formula; method; remark; Schottky barrier height for electrons [eV]
ScIr2 on InAs(110); ML-r2SCAN with HSE06 band edges; this method failed a lab check; -0.54
Sc3Si5 contact to 6H-SiC(0001); ML-r2SCAN with HSE06 band edges; this method failed a lab check; 0.92